Machine-learning estimates, not calculations

Calculations on TiAl3 (112) on ScGe (111) with ML-predicted r²SCAN+rVV10 yield a work of separation of 2.26 J/m².